Values estimated by a neural network for materials that may not exist:

the (10-14) Ta3AlN6 surface (space group R3, No. 146) (from the bulk band edges) was studied in ML-DFT-HSE06, where its ionization potential equals 6.82 eV.
Within ML-DFT-r2SCAN, the (11-20) Zn3BN3 surface (space group P63/mmc, No. 194) (from the bulk band edges) is found to have an ionization potential of 4.63 eV.